formula & symmetry & method & Vd \\
\hline
Sr2PbWO6 & P21/c & ML-r2SCAN+U shifted to the HSE06 gap & 17.5 \\